Within ML-DFT-r2SCAN, a dilute Ti solute in La (P63/mmc) is found to have a solution energy referenced to the solute's elemental chemical potential of 0.84 eV.

The (011) surface plane of YLa (#59) was studied in ML-DFT-r2SCAN, where its surface energy per unit area equals 0.89 J/m².

La on the Sr site in LaSrAsTe (#160) was studied in ML-DFT-HSE06 (remark: further charges may be stable), where its transition level ε(+1/0) measured from the VBM equals 1.24 eV.

Zn2ZrCaBa4As6 (#5) was studied in ML-r2SCAN and r2SCAN+rVV10, where its ε(0) equals 17.9.

MgBi12PtRh2 (R3m) was studied in ML-DFT-r2SCAN, where its intrinsic resistivity at 300 K equals 90 μΩ cm.

Within ML-DFT-r2SCAN, CdScTbSrCs2Te6 (#2) (remark: 4f levels left out) is found to have a predicted band gap of 1.61 eV.

I4/mmm In(001) on P-3m1 La2O3(0001) was studied in ML-r2SCAN+rVV10 with HSE06 band edges (remark: this method failed a lab check), where its Schottky barrier height for electrons equals 2.00 eV.

amorphous SiO2/HfO2 with a mixed-oxide dipole layer (50% Ca, 50% Lu) was studied in ML-DFT-r2SCAN (remark: a learned potential made the glass; this method failed a lab check; the HfO2 is largely crystalline), where its threshold voltage shift ΔVth equals -0.593 V.